Surrogate-model predictions for real and hypothetical materials (not simulated directly):

[ML-r2SCAN+U] orthorhombic zirconium monoxide (Cccm): elastic stiffness constant C12 = 105 GPa
[ML-r2SCAN] orthorhombic lanthanum gallium selenide (La3GaSe2) (Immm): worst-axis ρ_0λ = 58 ×10⁻¹⁶ Ω m²
[ML-r2SCAN] LaMg2PtSn (I4mm): imaginary part of the interband dielectric function at 1.5 eV = 24.1
[ML-r2SCAN shifted to the HSE06 gap + SOC] monoclinic KBiSiO4 (P2_1/m): static electronic birefringence = 0.070